Machine-learning estimates for real and hypothetical materials

With ML-r2SCAN+rVV10, we obtain for trigonal Ce2GeAt2 (P-3m1) a density-of-states mass of conduction electrons of 1.3 mₑ. With ML-DFT (r2SCAN), we obtain for orthorhombic Bi2Cs4O5 (Pnna) a density-of-states mass of conduction electrons of 3 mₑ. With ML-DFT (r2SCAN), we obtain for orthorhombic MoNaCsO2F4 (Ima2) a density-of-states mass of conduction electrons of 14 mₑ. With ML-r2SCAN+rVV10, we obtain for triclinic Zn3Ca2BaAs2P2 (P-1) a density-of-states mass of conduction electrons of 0.5 mₑ. With ML-DFT (r2SCAN), we obtain for trigonal RhPbSO6 (P-31c) a density-of-states mass of conduction electrons of 7 mₑ. Calculations on orthorhombic Cd7Ge3SbP45 (Pnma) with ML-DFT (r2SCAN) yield a density-of-states mass of conduction electrons of 1.5 mₑ. Calculations on monoclinic Ag5In3LiF15 (C2/m) with ML-DFT (r2SCAN) yield a density-of-states mass of conduction electrons of 0.5 mₑ. Calculations on monoclinic CsCuCl3 (cesium trichlorocuprate(II)) (C2/m) with ML-r2SCAN+rVV10 yield a density-of-states mass of conduction electrons of 12 mₑ. With ML-DFT (r2SCAN), we obtain for monoclinic Mg2PdP2O8 (C2/m) a density-of-states mass of conduction electrons of 9 mₑ. Calculations on Sr2NiFe10Sn2O22 (P-3m1) with ML-r2SCAN+U yield a density-of-states mass of conduction electrons of 3 mₑ. Calculations on YBO3 (R-3c) with ML-DFT (r2SCAN) yield a density-of-states mass of conduction electrons of 1.2 mₑ. Calculations on C12H12Zn2N2O10 (P-1) with ML-r2SCAN+rVV10 yield a density-of-states mass of conduction electrons of 10 mₑ. Calculations on C14H14N4S4 (C2/c) with ML-r2SCAN+rVV10 yield a density-of-states mass of conduction electrons of 5 mₑ. With ML-r2SCAN+rVV10, we obtain for monoclinic PaPbBr6 (C2/c) a density-of-states mass of conduction electrons of 8 mₑ. Calculations on orthorhombic KMoO6As (Pna21) with ML-DFT (r2SCAN) yield a density-of-states mass of conduction electrons of 6 mₑ. Calculations on monoclinic AgRb2F8 (C2/m) with ML-DFT (r2SCAN) yield a density-of-states mass of conduction electrons of 11 mₑ.